* orthorhombic Sr2ZrIr3Si4 (Imm2): ML-r²SCAN atomization energy per atom 5.78 eV per atom
* tetragonal TiCr2In (P4/mmm): ML-r²SCAN atomization energy per atom 3.55 eV per atom
* orthorhombic NdCr4Al8 (Cmcm): ML-r²SCAN atomization energy per atom 3.85 eV per atom
* tetragonal NbPd5Zn4 (P4/mmm): ML-r²SCAN atomization energy per atom 3.84 eV per atom
* orthorhombic YCaPt2Ga4 (Amm2): ML-r²SCAN atomization energy per atom 4.53 eV per atom
* trigonal LaPtSbO6 (P312): ML-r²SCAN atomization energy per atom 5.21 eV per atom
* Na2(OH)I (Pnma): ML-r²SCAN+rVV10 atomization energy per atom 3.24 eV per atom
* monoclinic ZnInBF4 (C2/m): ML-r²SCAN+rVV10 atomization energy per atom 4.33 eV per atom
* cubic CuMoZn2 (Fm-3m): ML-r²SCAN atomization energy per atom 3.06 eV per atom
* orthorhombic LaNiInAl (Pmmm): ML-r²SCAN atomization energy per atom 4.11 eV per atom
* monoclinic TiInGeBiO7 (Cm): ML-r²SCAN atomization energy per atom 5.11 eV per atom
* orthorhombic La2MnReTi2O10 (Pmn21): ML-r²SCAN atomization energy per atom 6.58 eV per atom